# Values estimated by a neural network for real and hypothetical materials (not calculations)

ML-r²SCAN+rVV10 run on BaKPSe4 (Pnma, orthorhombic) finished: predicted VBM–CBM gap = 1.52 eV
ML-r²SCAN+rVV10 run on elemental phosphorus (R-3m, rhombohedral), Sb at infinite dilution finished: heat of solution ΔH_sol from the pure element = 0.90 eV
ML-r²SCAN+rVV10 with HSE06 band edges run on F-43m Li2AgSb(110) covered by P-3m1 Ta2C(01-11) (remark: this method failed a lab check) finished: n-type SBH = 0.72 eV
ML-r2SCAN run on O14SSr5Te3 (P-3m1, trigonal) finished: me* = 0.70 m_e
ML-r²SCAN+rVV10 run on Tl(0001) on ReB2(11−20) (rhenium diboride structure) (remark: this method failed a lab check) finished: interfacial cleavage energy = 1.99 J m⁻²
ML-r2SCAN run on CuMn4S8 (F-43m, cubic) finished: bare plasma frequency ωpl = 2.10 eV
ML-r²SCAN+rVV10 with HSE06 band edges run on single-layer SnS in contact with NbSe2 (remark: this method failed a lab check) finished: n-type SBH = 1.87 eV
ML-r²SCAN+rVV10 with HSE06 band edges run on Immm RbO(011) deposited on P6322 BaAl2O4(0001) finished: valence band offset of RbO with respect to BaAl2O4 = 2.19 eV
ML-r2SCAN run on amorphous SiO2/HfO2 stack with an oxide layer whose cations are 75% zirconium and 25% dysprosium (remark: a learned potential made the glass; this method failed a lab check; the HfO2 is largely crystalline) finished: change in threshold voltage = -0.156 V
ML-HSE06 run on Ce2Mn2Np2Se14Ti (C2/m, monoclinic) finished: predicted VBM–CBM gap = 0.00 eV
ML-r²SCAN+rVV10 run on Al8F8N7 (Pmm2, orthorhombic) finished: shear modulus = 65 GPa
ML-r²SCAN+rVV10 run on Sb(0001) on top of TiO2-terminated SrTiO3(001) (remark: this method failed a lab check) finished: interfacial cleavage energy = 0.42 J m⁻²
ML-r2SCAN run on amorphous 80.6TiO2–17.3HfO2–2Al2O3 (mol%) (remark: a learned potential made the glass) finished: εs = 27.6
ML-r2SCAN run on crystalline ZrAlC2 on top of a-HfO2 (remark: a learned potential made the glass) finished: unrelaxed Wad = 3.22 J m⁻²
ML-HSE06 run on distrontium silicate (Pnma, orthorhombic), Si interstitial (remark: further charges may be stable) finished: charge-state transition level (0/1+) referenced to the VBM = 4.50 eV
ML-r²SCAN+rVV10 with HSE06 band edges run on Pb(111) on top of rutile-type TiO2(100) finished: n-type SBH = 0.31 eV